(100) ordered Ba2Mo0.5W0.5O5 surface (C2/c), from the bulk band edges by ML-DFT-r2SCAN => EA 1.9 eV
(110) RbMgH3 surface (Fm-3m), from the bulk band edges by ML-DFT-HSE06 => EA 2.0 eV
NaLi3Ce2F12 (P63/mmc), (21-30) surface, from the bulk band edges by ML-DFT-HSE06 => EA 5.8 eV
(021) BaGeN2 surface (Cmce), from the bulk band edges by ML-DFT-HSE06 => EA 0.4 eV
(001) Sc3In2BO9 surface (Cmcm), from the bulk band edges by ML-DFT-r2SCAN => EA 2.5 eV
(11-2) Tb2Ge4H4O13 surface (P-1), from the bulk band edges by ML-DFT-HSE06 (remark: 4f levels left out) => EA 2.8 eV
Mg2SrIn2O6 (I4/mmm), (213) surface, from the bulk band edges by ML-DFT-r2SCAN => EA 3.2 eV
(100) CaPbO3 surface (P2_1/c), from the bulk band edges by ML-DFT-r2SCAN => EA 4.8 eV
(101) PdSe surface (P4_2/m), from the bulk band edges by ML-DFT-HSE06 => EA 5.3 eV
Cu3Ta2O8 (P-1), (010) surface, from the bulk band edges by ML-DFT-r2SCAN => EA 5.4 eV
(11-20) La2MgSnO6 surface (R-3), from the bulk band edges by ML-DFT-r2SCAN => EA 1.7 eV
Cu(ClO3)2 (P21), (001) surface, from the bulk band edges by ML-DFT-r2SCAN => EA 6.3 eV
(10-1) C14H18O12Hf2Mg surface (P-1), from the bulk band edges by ML-r²SCAN+rVV10 => EA 2.2 eV
(101) Zn3O2S surface (Cc), from the bulk band edges by ML-DFT-r2SCAN => EA 4.7 eV
CO2 (P43212), (001) surface, from the bulk band edges by ML-DFT-r2SCAN => EA 1.6 eV
RbCuFeSiSe4 (I-4), (120) surface, from the bulk band edges by ML-DFT-r2SCAN => EA 3.7 eV